Values estimated by a neural network:

Calculations on the Ti2CCl2/1L-InSe junction with ML-r2SCAN+rVV10 yield a work of adhesion W_adh for rigid separation of 0.2 J m-2.
With ML-r2SCAN+rVV10, we obtain for the Ti2CCl2/1L-HfS2 junction a work of adhesion W_adh for rigid separation of 0.2 J m-2.
With ML-r2SCAN+rVV10, we obtain for monolayer MoSi2N4 on Bi(0001) a work of adhesion W_adh for rigid separation of 0.2 J m-2.
With ML-r2SCAN+rVV10, we obtain for the TaS2/1L-BiOI junction a work of adhesion W_adh for rigid separation of 0.2 J m-2.
Calculations on monolayer arsenene on Ru(11-20) with ML-r2SCAN+rVV10 yield a work of adhesion W_adh for rigid separation of 4.7 J m-2.
Calculations on monolayer HfS2 on As(01-12) with ML-r2SCAN+rVV10 yield a work of adhesion W_adh for rigid separation of 0.3 J m-2.
Calculations on the Re (0001)/1L-MoSi2N4 junction with ML-r2SCAN+rVV10 yield a work of adhesion W_adh for rigid separation of 0.5 J m-2.
With ML-r2SCAN+rVV10, we obtain for monolayer GeSe on Sn(101) a work of adhesion W_adh for rigid separation of 0.5 J m-2.
With ML-r2SCAN+rVV10, we obtain for monolayer PbI2 on Sb(01-12) a work of adhesion W_adh for rigid separation of 0.2 J m-2.
Calculations on the Td-MoTe2/1L-Sb2Te3 junction with ML-r2SCAN+rVV10 yield a work of adhesion W_adh for rigid separation of 0.3 J m-2.
Calculations on the Ag (111)/1L-Bi2Se3 junction with ML-r2SCAN+rVV10 yield a work of adhesion W_adh for rigid separation of 0.8 J m-2.
With ML-r2SCAN+rVV10, we obtain for the CoSi2 (111)/1L-BiOCl junction a work of adhesion W_adh for rigid separation of 0.3 J m-2.
With ML-r2SCAN+rVV10, we obtain for the Td-WTe2/1L-SnO junction a work of adhesion W_adh for rigid separation of 0.2 J m-2.
With ML-r2SCAN+rVV10, we obtain for monolayer HfSe2 on Ti2CCl2 a work of adhesion W_adh for rigid separation of 0.2 J m-2.
Calculations on the VS2/1L-ZrSe3 junction with ML-r2SCAN+rVV10 yield a work of adhesion W_adh for rigid separation of 0.3 J m-2.
Calculations on the Pt (111)/1L-GeSe junction with ML-r2SCAN+rVV10 yield a work of adhesion W_adh for rigid separation of 2.2 J m-2.
With ML-r2SCAN+rVV10, we obtain for the Cr (110)/1L-SnS junction a work of adhesion W_adh for rigid separation of 4.2 J m-2.
Calculations on the HfN (100)/1L-Sb2Te3 junction with ML-r2SCAN+rVV10 yield a work of adhesion W_adh for rigid separation of 1.6 J m-2.
With ML-r2SCAN+rVV10, we obtain for the Au (110)/1L-ZrSe2 junction a work of adhesion W_adh for rigid separation of 0.8 J m-2.
Calculations on the AuIn2 (111)/1L-TiS3 junction with ML-r2SCAN+rVV10 yield a work of adhesion W_adh for rigid separation of 0.6 J m-2.
With ML-r2SCAN+rVV10, we obtain for the As (0001)/1L-GaS junction a work of adhesion W_adh for rigid separation of 0.2 J m-2.
With ML-r2SCAN+rVV10, we obtain for the NiSi2 (111)/1L-PtS2 junction a work of adhesion W_adh for rigid separation of 0.7 J m-2.
Calculations on the Al (110)/1L-PtS2 junction with ML-r2SCAN+rVV10 yield a work of adhesion W_adh for rigid separation of 1.0 J m-2.
With ML-r2SCAN+rVV10, we obtain for the Ru (10-10)/1L-PbI2 junction a work of adhesion W_adh for rigid separation of 1.0 J m-2.
Calculations on the AuAl2 (111)/1L-phosphorene junction with ML-r2SCAN+rVV10 yield a work of adhesion W_adh for rigid separation of 1.0 J m-2.
With ML-r2SCAN+rVV10, we obtain for the RhTe2/1L-BiOBr junction a work of adhesion W_adh for rigid separation of 0.2 J m-2.
With ML-r2SCAN+rVV10, we obtain for the Ag (100)/1L-SnS2 junction a work of adhesion W_adh for rigid separation of 0.9 J m-2.
With ML-r2SCAN+rVV10, we obtain for monolayer Bi2Te3 on NiAl(110) a work of adhesion W_adh for rigid separation of 1.0 J m-2.
Calculations on the Ru (10-10)/1L-WS2 junction with ML-r2SCAN+rVV10 yield a work of adhesion W_adh for rigid separation of 1.6 J m-2.
Calculations on monolayer SnS2 on Pd(100) with ML-r2SCAN+rVV10 yield a work of adhesion W_adh for rigid separation of 2.2 J m-2.
Calculations on monolayer GeS on Pd(110) with ML-r2SCAN+rVV10 yield a work of adhesion W_adh for rigid separation of 3.5 J m-2.
With ML-r2SCAN+rVV10, we obtain for the NbS2/1L-MoS2 junction a work of adhesion W_adh for rigid separation of 0.3 J m-2.